* magnesium silicon nitride (MgSiN₂) (space group Pna2₁), pair of Mg_Si and Si_Mg antisite defects, charge: 0: ML-r2SCAN total energy change on exchanging the positions of two nearby atoms 3.14 eV
* orthorhombic SrSn(001) on top of antifluorite Na₂Te(110): ML-r2SCAN+rVV10 with HSE06 band edges (remark: this method failed a lab check) n-type SBH 0.65 eV
* InAs0.1875P0.8125/Al0.1875Ga0.8125Sb on InP(001): ML-HSE06 + SOC (remark: this method failed a lab check) barrier height for electrons going from InAs₀.₁₈₇₅P₀.₈₁₂₅ to Al₀.₁₈₇₅Ga₀.₈₁₂₅Sb 0.67 eV
* film of cubic SrS(100) on orthorhombic CuTe(001): ML-r2SCAN+rVV10 (remark: this method failed a lab check) work of interfacial separation 0.32 J/m^2
* KCa₃Nb₄O₁₂(110) surface (space group Im3̄): ML-r2SCAN WF 2.86 eV
* MgSc₂Zr₄O₁₂ (space group P1̄), oxygen-site fluorine: ML-r2SCAN with HSE06 band edges (remark: further charges may be stable) (0/-) charge transition level above the VBM 5.27 eV
* Pd-doped hcp-Co at 500 K: ML-r2SCAN grain boundary segregation free energy -0.26 eV
* Sr₄Ca₆Co₅F₃₀ (space group Cccm): ML-r2SCAN+U+rVV10 hole eff. mass 40 m₀
* Zr₅As₂S₄ (space group R3̄m): ML-r2SCAN+rVV10 formation energy -1.61 eV/atom
* film of TaN(112̄0) (P6̄2m) on cubic CrN(100): ML-r2SCAN+rVV10 (remark: this method failed a lab check) work of interfacial separation 2.66 J/m^2
* Ge₄O₃F₉ (space group P1): ML-HSE06 estimated band gap 4.58 eV
* CaCd on amorphous Al2O3: ML-r2SCAN (remark: a learned potential made the glass) work of adhesion Wad for rigid separation 2.33 J/m^2
* Cd₀.₅Mg₀.₅Se₀.₃₇₅Te₀.₆₂₅/HgₓCd₁₋ₓSe (x = 0.1875) interface, pseudomorphic on ZnTe(001): ML-HSE06 + SOC (remark: this method failed a lab check) barrier height for electrons going from Cd₀.₅Mg₀.₅Se₀.₃₇₅Te₀.₆₂₅ to Hg₀.₁₈₇₅Cd₀.₈₁₂₅Se -1.11 eV
* InₓGa₁₋ₓAs (x = 0.0625)/AlAs₀.₆₈₇₅P₀.₁₈₇₅Sb₀.₁₂₅ interface, pseudomorphic on Al₀.₁₂₅Ga₀.₈₇₅P(110): ML-HSE06 + SOC (remark: this method failed a lab check) barrier height for holes going from In₀.₀₆₂₅Ga₀.₉₃₇₅As to AlAs₀.₆₈₇₅P₀.₁₈₇₅Sb₀.₁₂₅ 0.41 eV
* BaMg₂Si(100) surface (space group Cmcm): ML-r2SCAN E_ads(H) from r2SCAN -0.67 eV
* La2Cu3Si5 (space group Ibam): ML-r2SCAN bulk elastic modulus 109 GPa